Estimates for ideal, clean interfaces

estimated r2SCAN+rVV10 predicts that a L10 NbIr(100)/α-Pt2Si(101) stack has a work of interfacial separation of 3.7 J m-2.